| compound | space group | method | resistivity times mean free path along worst axis [×10⁻¹⁶ Ω m²] |
|---|---|---|---|
| monoclinic FePt₂Te₄ | No. 12 | ML-r2SCAN | 36.3 |